# Values estimated by a neural network for real and hypothetical materials

With ML-r2SCAN, we obtain for amorphous SiO2/HfO2 with an oxide layer of 50% Y and 50% Zr (remark: a learned potential made the glass; this method failed a lab check; the HfO2 is largely crystalline) a gate threshold voltage shift of -0.230 V. With ML-r2SCAN+rVV10 with HSE06 band edges, we obtain for the Mo<sub>3</sub>Te<sub>4</sub>(11-20) (R-3)/InBO<sub>3</sub>(10-11) (R-3c) interface (remark: this method failed a lab check) a Schottky barrier height for electrons of 1.92 eV. With ML-TASK, we obtain for Ti<sub>2</sub>Ba<sub>2</sub>O<sub>7</sub> (C2/m, no. 12) a predicted bandgap of 4.54 eV. With ML-r2SCAN, we obtain for ordered IrIn<sub>0.2</sub>Al<sub>0.8</sub>(101) (P4/mmm, no. 123) a work function of 4.71 eV. With ML-r2SCAN+U, we obtain for CuCr<sub>2</sub>Te<sub>4</sub> (Pnma, no. 62) a predicted bandgap of 0.00 eV. Calculations on Cs<sub>3</sub>La<sub>3</sub>As<sub>4</sub>P<sub>8</sub>O<sub>36</sub> (P2<sub>1</sub>, no. 4) with ML-r2SCAN yield a shear modulus G of 23.2 GPa. With ML-r2SCAN, we obtain for Mg5Cd5Ni2Ge4Te16 (Imm2) a shear modulus G of 15.8 GPa. With ML-r2SCAN+rVV10, we obtain for MnSb<sub>5</sub>PdRh<sub>3</sub> (Aem2, no. 39) a bulk modulus of 124 GPa. Calculations on ScAsS(100) (Pnma, no. 62) with ML-r2SCAN+rVV10 yield a work function of 5.23 eV. Calculations on Ge(110) contacted by PtGe with ML-r2SCAN yield an interfacial energy γ of 0.70 J m-2. Calculations on Cl at the O position (ClO) in ZrGe<sub>2</sub>O<sub>6</sub> (C2/c, no. 15) (in the growth that favours it most) with ML-r2SCAN with HSE06 band edges (remark: further charges may be stable) yield a formation energy ΔE<sub>f</sub> with the Fermi level at the center of the bandgap of 0.63 eV. With ML-r2SCAN, we obtain for Sc<sub>8</sub>Ni<sub>9</sub>Ge<sub>3</sub>Se<sub>16</sub>O (R-3m, no. 166) a ħω_p of 1.18 eV. With ML-r2SCAN, we obtain for Al<sub>2</sub>Zn<sub>2</sub>Si<sub>2</sub>CN(001) (Imm2, no. 44) a work function of 4.20 eV. Calculations on monolayer SnS on NbC(100) with ML-r2SCAN+rVV10 yield an unrelaxed interfacial cleavage energy of 0.76 J m-2. With an ML model of a dielectric-dependent hybrid with spin–orbit coupling, we obtain for the PbTiO<sub>3</sub>–BiInO<sub>3</sub> heterointerface, (001) orientation, at the in-plane lattice constant of SrTiO<sub>3</sub> (remark: this method failed a lab check) an E<sub>v</sub>(PbTiO<sub>3</sub>) - E<sub>v</sub>(BiInO<sub>3</sub>) of 0.25 eV. With ML-r2SCAN+rVV10, we obtain for SrSc2Hf4Te12 (P-31m) a bulk modulus of 26.0 GPa. With ML-HSE06 with spin–orbit coupling, we obtain for the AlAs–Al<sub>0.625</sub>Ga<sub>0.375</sub>As<sub>0.125</sub>Sb<sub>0.875</sub> heterointerface, (001) orientation, at the in-plane lattice constant of In<sub>0.75</sub>Ga<sub>0.25</sub>P (remark: this method failed a lab check) an E<sub>v</sub>(AlAs) - E<sub>v</sub>(Al<sub>0.625</sub>Ga<sub>0.375</sub>As<sub>0.125</sub>Sb<sub>0.875</sub>) of -1.16 eV. Calculations on amorphous Si52Al48 oxynitride with 14% N with ML-r2SCAN (remark: a learned potential made the glass) yield a per-atom formation energy of -2.69 eV/atom. With ML-r2SCAN, we obtain for Rh<sub>2</sub>TaSi (I4/mmm, no. 139) a bulk modulus of 258 GPa. With ML-r2SCAN+rVV10, we obtain for a BaMg<sub>2</sub>P<sub>2</sub>(0001) (P-3m1)/AlGa<sub>3</sub>N<sub>4</sub>(010) (Cm) [wurtzite (11-20)] stack (remark: this method failed a lab check) a separation work of 1.54 J m-2. With ML-HSE06, we obtain for N at the O position (NO) in Sr<sub>3</sub>WO<sub>6</sub> (R-3, no. 148) (remark: further charges may be stable) an ε(+/0) − E<sub>v</sub> of 1.68 eV. With ML-HSE06, we obtain for CuFe<sub>2</sub>InOs<sub>4</sub>O<sub>16</sub> (P2/c, no. 13) a predicted bandgap of 0.87 eV. Calculations on amorphous B65Si24H11 at 2.656 g/cm³ with ML-r2SCAN+rVV10 (remark: a learned potential made the glass) yield an elastic modulus of 262 GPa. Calculations on the AlNi/Al<sub>2</sub>O<sub>3</sub> interface with ML-r2SCAN (remark: a learned potential made the glass) yield a work of separation with slabs frozen at the interface geometry of 1.56 J m-2. With ML-r2SCAN, we obtain for Cs<sub>2</sub>OsO<sub>2</sub>Cl<sub>4</sub> (I4/mmm, no. 139) a CBM effective mass of 5.6 m0. With ML-r2SCAN+rVV10, we obtain for the (001) surface of Sn2MnSiTe4 (I-42m) an E<sub>surf</sub> of 0.27 J m-2. Calculations on Sc<sub>2</sub>TiCo<sub>9</sub> (I4/mmm, no. 139) with ML-r2SCAN yield a predicted bandgap of 0.00 eV. Calculations on BiCrAsO<sub>6</sub> (C2, no. 5) with ML-r2SCAN+U (remark: without LO-TO splitting) yield a highest Γ-point phonon frequency of 728 cm^-1. With ML-HSE06, we obtain for TlPb<sub>2</sub>(CO<sub>3</sub>)<sub>2</sub>Cl (P6<sub>3</sub>/mmc, no. 194) a high-frequency dielectric constant of 3.95. Calculations on the Re(0001)/monolayer phosphorene contact with ML-r2SCAN+rVV10 yield an unrelaxed interfacial cleavage energy of 3.81 J m-2. With ML-r2SCAN+rVV10, we obtain for a Ti<sub>3</sub>AlN(111) (Pm-3m)/PbZrO<sub>3</sub>(100) (Pbam) stack (remark: this method failed a lab check) a separation work of 1.67 J m-2. Calculations on the Al host with P solute at T = 750 K with ML-r2SCAN yield a free energy of solute segregation to grain boundaries of -0.57 eV.